Estimated by a model fitted to DFT

GdGaO₃(001) with a Pd₃B(001) overlayer by ML-predicted r²SCAN+rVV10 (remark: this method failed a lab check: work of separation) => W_sep 2.2 J m-2
Pt₃Sn(111) on top of WSi₂(110) (molybdenum disilicide structure) by ML-predicted r²SCAN+rVV10 (remark: this method has passed no lab check, and failed one on pairs that react) => W_sep 3.6 J m-2
Sr₄As₂O(001) with a Nb₂C(100) overlayer by ML-predicted r²SCAN+rVV10 (remark: this method failed a lab check: work of separation) => W_sep 2.2 J m-2
CuInSe₂(101) with a V₂AlC(101̄0) overlayer by ML-predicted r²SCAN+rVV10 (remark: this method failed a lab check: work of separation) => W_sep 1.3 J m-2
Pmn21 WTe2(001) on Fm-3m NbN(100) by ML-predicted r²SCAN+rVV10 => W_sep 1 J m-2
ScAlN₂(010) [wurtzite (10-10)] with a TiSi₂(010) [Cmcm] overlayer by ML-predicted r²SCAN+rVV10 (remark: this method failed a lab check: work of separation) => W_sep 2.4 J m-2
Nb₂AlC(0001) with a Cr₂AlC(0001) overlayer by ML-predicted r²SCAN+rVV10 => W_sep 5.7 J m-2
R-3m SrZrN2(10-14) on R-3m BaSiF6(11-20) by ML-predicted r²SCAN+rVV10 => W_sep 0.6 J m-2
Gd₃BiO₃(100) with an Ag(110) overlayer by ML-predicted r²SCAN+rVV10 (remark: this method failed a lab check: work of separation) => W_sep 1.2 J m-2
V₈N(100) with an AuSn₄(010) overlayer by ML-predicted r²SCAN+rVV10 => W_sep 3.2 J m-2
Fm-3m InTe(111) on I4/mmm Gd2BiO2(101) by ML-predicted r²SCAN+rVV10 => W_sep 0.7 J m-2
Cu₃Sn(100) with an Al(111) overlayer by ML-predicted r²SCAN+rVV10 => W_sep 2.3 J m-2